Machine-learning estimates, not calculations

{"formula": "SrO(100)/BaSe(100)", "xc": "ML-predicted r2SCAN+rVV10", "work of separation [J/m²]": 0.44}
{"formula": "HfSi(110)/CoAl(110)", "xc": "ML-predicted r2SCAN+rVV10", "work of separation [J/m²]": 3.14}
{"formula": "Mo5Si3(100)/VB(010)", "xc": "ML-predicted r2SCAN+rVV10", "work of separation [J/m²]": 4.85}
{"formula": "Pm-3n V3Si(110) on Pm-3n V3Sb(110)", "xc": "ML-predicted r2SCAN+rVV10", "work of separation [J/m²]": 6.57}